Estimates for ideal, clean interfaces

Compound; Method; Remark; Work of separation [J/m²]
CuAl(001) [C2/m]/AlInAs2(100) [P-4m2] [zincblende (110)] interface; ML-predicted r²SCAN+rVV10; this method failed a lab check: work of separation; 1.7
YAg(100) [Pm-3m]/AlN(10-10) [P6_3mc] interface; ML-predicted r²SCAN+rVV10; this method failed a lab check: work of separation; 2.2
R-3m Sb(0001) on P4/mmm NbIr(101); ML-predicted r²SCAN+rVV10; -; 1.7
P6/mmm HfB2(11-20) on Fm-3m Rb2SnCl6(100); ML-predicted r²SCAN+rVV10; this method failed a lab check: work of separation; 0.5
Pnnm PtO2(110) on F-43m InSb(100); ML-predicted r²SCAN+rVV10; -; 1.9
PdCoO2(01-15) [R-3m]/TiS3(001) [P2_1/m] interface; ML-predicted r²SCAN+rVV10; this method failed a lab check: work of separation; 1.2
TiRu(100) [Pm-3m]/ZnTe(110) [F-43m] interface; ML-predicted r²SCAN+rVV10; this method failed a lab check: work of separation; 2.2
TiN(100) [Fm-3m]/Ti3Al(10-10) [P6_3/mmc] interface; ML-predicted r²SCAN+rVV10; -; 3.2